Output of a DFT surrogate for known or invented materials:

Ga4SiO8 (C2/m), F on O's site by ML-r2SCAN with HSE06 band edges (remark: further charges may be stable) -> donor level (1+/0) above E_v 4.25 eV
Pt₃Sn/GaP(100) Schottky junction by ML-r2SCAN with HSE06 band edges (remark: this method failed a lab check) -> E_c − E_F at the interface 1.28 eV
LiY₂SbO₆ (R3), Mg_Li by ML-HSE06 hybrid DFT (remark: further charges may be stable) -> donor level (1+/0) above E_v 4.77 eV
Mg₄Rh₅Ge (P4/mmm), pair of Mg_Rh and Rh_Mg antisite defects, charge: 0 by ML-r2SCAN meta-GGA -> site-exchange energy for two neighboring atoms 1.69 eV
MgLaPt (P1) by ML-r2SCAN meta-GGA -> bulk modulus 67 GPa
PbRuF₆ (P-1) by ML-r2SCAN meta-GGA -> predicted band-gap energy 0.59 eV
Mo4I3Cl9O4 (P-1) by ML-r2SCAN+U -> CBM effective mass 9.0 m₀
BaZnO2 (R-3c), (11-20) surface by ML-r2SCAN meta-GGA -> ionization potential (IP) 3.84 eV
ordered ZnSiSb₀.₅P₁.₅ (C2) by ML-r2SCAN meta-GGA -> formation energy -0.25 eV per atom
BeZnSe₂ (P3m1), Beᵢ by ML-HSE06 hybrid DFT (remark: further charges may be stable) -> donor level (1+/0) above E_v 2.35 eV
Ca₃Au/SiGe(100) Schottky junction by ML-r2SCAN meta-GGA -> interfacial energy -0.49 J/m²
RbLuFeO₃ (P-6m2) by ML-r2SCAN+U (remark: without LO-TO splitting) -> top zone-centre optical mode 639 cm-1
1L ZrSe₂ supported on VTe₂ by ML-r2SCAN+rVV10 with HSE06 band edges (remark: this method failed a lab check) -> E_c − E_F at the interface 0.24 eV
C₈H₁₄N₂O₉Ca (C2/c) by ML-r2SCAN+rVV10 -> effective mass of a hole (m*_h) 9.3 m₀
Na₇Ca₁₆Mn₈CrO₄₀ (Ima2), pair of Na_Mn and Mn_Na antisite defects, charge: 0 by ML-r2SCAN+U -> site-exchange energy for two neighboring atoms 1.92 eV
film of tetragonal Zr₉S₂(001) on orthorhombic Rb₂PtS₂(011) by ML-r2SCAN+rVV10 with HSE06 band edges (remark: this method failed a lab check) -> E_c − E_F at the interface 0.41 eV
film of trigonal ZrTe₂(0001) on rhombohedral LaSb₅O₁₂(10-14) by ML-r2SCAN+rVV10 with HSE06 band edges (remark: this method failed a lab check) -> E_c − E_F at the interface 2.55 eV
Rb₂SrV₂O₆ (I4/mmm), Cl_O by ML-HSE06 hybrid DFT (remark: further charges may be stable) -> donor level (1+/0) above E_v 0.98 eV
Fr₂Cs₂MgTe₂PtSe₂ (P2₁/c) by ML-HSE06 hybrid DFT -> predicted band-gap energy 1.97 eV
MgTi₃Zn₂O (Fd-3m) by ML-r2SCAN meta-GGA -> formation energy -0.96 eV per atom
Ba₇Th(BO₃)₆ (R-3) by ML-r2SCAN+D4 -> formation energy -3.16 eV per atom
W₂C (P-3m1) by ML-r2SCAN, quasi-harmonic to first order -> r2SCAN-calculated average linear thermal expansivity at T = 300 K 5.4 ppm/°C
Bi8CoSi7O28 (P1), interstitial Br by an ML model of the study of a defect (r2SCAN, against HSE06's band edges) (remark: further charges may be stable) -> E_form (mid-gap Fermi level, growth conditions favoring the defect) 2.99 eV
SnZrO₃ (R-3), (0001) facet by ML-r2SCAN meta-GGA -> ionization potential (IP) 5.27 eV